Surrogate-model predictions

Task: estimate the ML-HSE06 result for a substitutional carbon impurity at the phosphorus site paired with a substitutional beryllium impurity at the indium site in zinc-blende InP.
Answer: binding energy of the complex for (Be_In–C_P)^+ from Be_In^- + C_P^- + 3 h⁺ (positive = bound) 0.16 eV

Q: What does ML-HSE06 give for a substitutional sulfur impurity at the oxygen site paired with a substitutional phosphorus impurity at the silicon site in α-quartz SiO2 in P3221 (remark: shallow levels aren't counted)?
A: The (+/-) charge transition level above the VBM is 5.55 eV.

Task: estimate the ML-HSE06 result for a substitutional lutetium impurity at the aluminum site paired with a substitutional gallium impurity at the aluminum site in sapphire (Al2O3).
Answer: binding energy of the complex for (Ga_Al–Lu_Al)^+ from Ga_Al^0 + Lu_Al^+ (positive = bound) 0.07 eV

Q: What does ML-HSE06 give for Ga on Si's site next to Pd on C's site in 4H-SiC in P63mc?
A: The binding energy of the complex for Fermi level at the conduction band minimum (positive = bound) is -0.65 eV.